- SrCaGe(001) on Si2CN4(100): ML-r²SCAN+rVV10 (remark: this method failed a lab check) work of separation 1.52 J/m²
- Im-3m Nb(110) on Fm-3m CdF2(111): ML-r²SCAN+rVV10 (remark: this method failed a lab check) work of separation 1.83 J/m²
- SrPd5(0001) on KPrO2(10-14): ML-r²SCAN+rVV10 (remark: this method failed a lab check) work of separation 1.18 J/m²
- MgAs4(100) on HgCdTe2(100) [zincblende (110)]: ML-r²SCAN+rVV10 (remark: this method failed a lab check) work of separation 0.45 J/m²
- P-3m1 MgI2(0001) on Pm-3m ZrRu(110), fit 4: ML-r²SCAN+rVV10 (remark: this method failed a lab check) work of separation 0.67 J/m²
- Fm-3m SrS(100) on R-3m NaInSe2(11-20): ML-r²SCAN+rVV10 (remark: this method failed a lab check) work of separation 0.52 J/m²
- P4/mmm Ba2Nb5O9(001) on Pm-3m NiLa(110): ML-r²SCAN+rVV10 (remark: this method failed a lab check) work of separation 1.88 J/m²
- YGe(010) on Be2C(111), lattice match 2: ML-r²SCAN+rVV10 (remark: this method failed a lab check) work of separation 0.99 J/m²